La<sub>3</sub>In in contact with InAlP<sub>2</sub>(001)
functional: ML-r2SCAN with HSE06 band edges
remark: this method failed a lab check
Schottky barrier Φ<sub>n</sub>: 0.7 eV

CrPt<sub>3</sub> in contact with 4H-SiC(0001)
functional: ML-r2SCAN with HSE06 band edges
remark: this method failed a lab check
Schottky barrier Φ<sub>n</sub>: 2.0 eV

Zr<sub>2</sub>Pd in contact with Si(110)
functional: ML-r2SCAN with HSE06 band edges
remark: this method failed a lab check
Schottky barrier Φ<sub>n</sub>: 0.3 eV

LaSe in contact with 3C-SiC(100)
functional: ML-r2SCAN with HSE06 band edges
remark: this method failed a lab check
Schottky barrier Φ<sub>n</sub>: 0.7 eV

Cu2Sb on Si(110), with segregated In
functional: ML-r2SCAN with HSE06 band edges
remark: this method failed a lab check
Schottky barrier Φ<sub>n</sub>: 0.6 eV

ScSi in contact with ZnO(10-10)
functional: ML-r2SCAN with HSE06 band edges
remark: this method failed a lab check
Schottky barrier Φ<sub>n</sub>: -0.3 eV

Ag<sub>3</sub>In in contact with diamond(110)
functional: ML-r2SCAN with HSE06 band edges
remark: this method failed a lab check
Schottky barrier Φ<sub>n</sub>: 3.9 eV

CaMg<sub>2</sub> in contact with Ge(110)
functional: ML-r2SCAN with HSE06 band edges
remark: this method failed a lab check
Schottky barrier Φ<sub>n</sub>: 0.5 eV

CoSb in contact with AlSb(001)
functional: ML-r2SCAN with HSE06 band edges
remark: this method failed a lab check
Schottky barrier Φ<sub>n</sub>: 1.1 eV

Fe<sub>3</sub>Pt in contact with 4H-SiC(000-1)
functional: ML-r2SCAN with HSE06 band edges
remark: this method failed a lab check
Schottky barrier Φ<sub>n</sub>: 1.2 eV

InBi in contact with Si(110)
functional: ML-r2SCAN with HSE06 band edges
remark: this method failed a lab check
Schottky barrier Φ<sub>n</sub>: 0.7 eV

HfGe2 on SiGe(001)
functional: ML-r2SCAN with HSE06 band edges
remark: this method failed a lab check
Schottky barrier Φ<sub>n</sub>: 0.6 eV